# ML estimates for known or invented materials (not simulated directly)

ML-HSE predicts that Li18S3Br8Cl4 in P21 has a high-frequency relative permittivity of 2.8.
ML-r²SCAN gives the (10-14) face of rhombohedral NaZnHSe in R-3m (from the bulk band edges) an ionisation energy of 5.2 eV.
ML-r²SCAN predicts that the (210) face of tetragonal Zr2TaZn in P4_2/n has a work function φ of 3.8 eV.
ML-r2SCAN with HSE06 band edges gives O vacancy in MgGa2O4 in I41/a (remark: further charges may be stable) an ε(0/-1) − E_v of 5.0 eV.
ML-r2SCAN+U predicts that orthorhombic MgNiGeO(PO4)2 in Pnma has a m_e* of 0.6 mₑ.
ML-r²SCAN predicts that amorphous In72H22B6 at 2.093 g/cm³ (remark: a learned potential made the glass) has a static dielectric constant of 21.
ML-r2SCAN with HSE06's shift gives 55.5Ta2O5–31.9SiO2–12.6Sc2O3 glass (mol%) (remark: a learned potential made the glass; this method failed a lab check) an estimated Tauc bandgap E_g of 4.9 eV.
ML-HSE predicts that monoclinic Rb2Zn2In4Te5S6 in C2 has a high-frequency relative permittivity of 5.7.
ML-HSE gives rhombohedral Ca5ZrTi4O15 in R-3m an estimated band gap E_g of 3.8 eV.
ML-r2SCAN with HSE06's shift predicts that 50ZrO2–42HfO2–8TiO2 glass (mol%) (remark: a learned potential made the glass; this method failed a lab check) has an estimated Tauc bandgap E_g of 4.6 eV.
ML-r²SCAN predicts that orthorhombic CsZn6SnSb2Au10 in F222 has a bulk modulus of 61 GPa.
ML-r2SCAN+rVV10 gives tetragonal RbMnSb in P4/nmm a m_e* of 1.0 mₑ.